Machine-learning estimates, not calculations

- Co(0001) on top of orthorhombic perovskite-type CaTiO3(100): ML-estimated r²SCAN+rVV10 (remark: this method failed a lab check: a work of adhesion's change between two substrates) work of separation W_sep 1.29 J m-2
- face-centered cubic Ag(100) grown on hexagonal MgB2(10-11): ML-estimated r²SCAN+rVV10 work of separation W_sep 1.98 J m-2
- K(110) on top of fluorite-type PbF2(110): ML-estimated r²SCAN+rVV10 (remark: this method failed a lab check: a work of adhesion's change between two substrates) work of separation W_sep 0.49 J m-2
- Pm-3m Ti3AlC(111) on Pna21 ZnCl2(110): ML-estimated r²SCAN+rVV10 (remark: this method failed a lab check: work of separation) work of separation W_sep 1.6 J m-2